Estimated by a model fitted to DFT

crystal & space group & case & theory & result \\
\hline
4H-SiC & - & complex of Ni at an interstitial site and a Si monovacancy & ML-estimated HSE06 & binding energy (positive if they attract) (v_Si(-2) + Ni_i(0) → v_Si–Ni_i(-2)) 3.18 eV \\
2H-WS$_2$ & P6$_3$/mmc, no. 194 & complex of Sb at the W position and C at the W position & estimated HSE06 & binding energy (positive if they attract) (between neutral defects) 0.35 eV \\
α-SnO & P4/nmm, no. 129 & complex of Zr at the Sn position and F at the O position & surrogate HSE06 & binding energy (positive if they attract) (Fermi level at the conduction band's bottom) 0.01 eV \\
diamond (C) & - & complex of vanadium on a lattice site and Al on a lattice site & ML-predicted HSE06 & binding energy (positive if they attract) (Al_C(-1) + vanadium_C(+1) → Al_C–vanadium_C(0)) 1.15 eV \\
baddeleyite-type HfO$_2$ & - & complex of Sc at the Hf position and K at the Hf position & surrogate HSE06 & binding energy (positive if they attract) (Fermi level at the host's own trapped hole's level) 0.26 eV \\
rutile GeO$_2$ & P4$_2$/mnm, no. 136 & complex of Se at the O position and Ga at the Ge position & ML-estimated HSE06 & binding energy (positive if they attract) (Fermi level at the valence band's top) 2.09 eV \\
InGaZnO$_4$ & P2/m, no. 10 & complex of La at the Ga position and Fe at the In position, chemically ordered alloy & ML-estimated HSE06 & binding energy (positive if they attract) (Fe_In(-1) + La_Ga(0) → Fe_In–La_Ga(-1)) 0.21 eV \\
monoclinic ZrO2 & P21/c & Mg on Zr's site next to W on Zr's site & ML-predicted HSE06 & binding energy (positive if they attract) (Mg_Zr(-2) + W_Zr(-1) → Mg_Zr–W_Zr(-3)) -0.25 eV \\
rock salt MgO & - & complex of Cl at the O position and B at the Mg position & ML-predicted HSE06 & binding energy (positive if they attract) (B_Mg(-1) + Cl_O(+1) → B_Mg–Cl_O(0)) 1.92 eV \\
zinc blende SiGe & F$\bar{4}$3m, no. 216 & complex of F at the Ge position and Ag at the Ge position, chemically ordered alloy & ML-estimated HSE06 & binding energy (positive if they attract) (Fermi level at the valence band's top) 1.25 eV \\
rhombohedral LaAlO$_3$ & - & complex of Ge at the Al position and Fe at the Al position & estimated HSE06 & binding energy (positive if they attract) (between neutral defects) 1.67 eV \\
bixbyite In$_2$O$_3$ & - & complex of Sn at the In position and Na at the In position & ML-predicted HSE06 & binding energy (positive if they attract) (between neutral defects) 2.4 eV \\
c-Si & - & complex of Ni at an interstitial site and Na at an interstitial site & estimated HSE06 & binding energy (positive if they attract) (Na_i(+1) + Ni_i(0) → Na_i–Ni_i(+1)) 0.06 eV \\
2H-MoS$_2$ & - & complex of Li at an interstitial site and Ta at the Mo position & ML-estimated HSE06 & binding energy (positive if they attract) (Ta_Mo(-1) + Li_i(+1) → Ta_Mo–Li_i(0)) 0.37 eV \\
monoclinic Ga$_2$O$_3$ & - & complex of P at the Ga position and N at the O position & ML-HSE06 & binding energy (positive if they attract) (between neutral defects) 2.31 eV \\
diamond-cubic Ge & Fd$\bar{3}$m, no. 227 & complex of F at an interstitial site and F on a lattice site & ML-predicted HSE06 & binding energy (positive if they attract) (between neutral defects) 2.32 eV \\
alpha-Al2O3 & R-3c & vacancy of Al next to interstitial Fe & ML-predicted HSE06 & binding energy (positive if they attract) (Fermi level at the valence band's top) 1.25 eV \\
quartz (SiO$_2$) & P3$_2$21, no. 154 & complex of S at the O position and P at the O position & surrogate HSE06 & binding energy (positive if they attract) (between neutral defects) 0.56 eV \\
wurtzite GaN & - & complex of a N monovacancy and S at the N position & ML-estimated HSE06 & binding energy (positive if they attract) (S_N(+1) + v_N(-1) → S_N–v_N(0)) 1.03 eV \\
zinc blende BN & - & complex of Na at an interstitial site and Mn at the B position & ML-estimated HSE06 & binding energy (positive if they attract) (Mn_B(-1) + Na_i(+1) → Mn_B–Na_i(0)) 1.49 eV \\
zinc-blende GaAs & F-43m & Al on Ga's site next to O on As's site & ML-estimated HSE06 & binding energy (positive if they attract) (between neutral defects) 0.45 eV \\
Si$_2$N$_2$O & Cmc2$_1$, no. 36 & complex of Cr at an interstitial site and P at the Si position & ML-predicted HSE06 & binding energy (positive if they attract) (P_Si(+1) + Cr_i(+1) → P_Si–Cr_i(+2)) -0.67 eV \\
zinc-blende GaP & F-43m & Be on Ga's site next to Si on Ga's site & ML-HSE06 & binding energy (positive if they attract) (Be_Ga(-1) + Si_Ga(+1) → Be_Ga–Si_Ga(0)) 0.34 eV \\
hexagonal La$_2$O$_3$ & - & complex of Cl at an interstitial site and F at the O position & ML-HSE06 & binding energy (positive if they attract) (F_O(-1) + Cl_i(-1) → F_O–Cl_i(-2)) 0.74 eV \\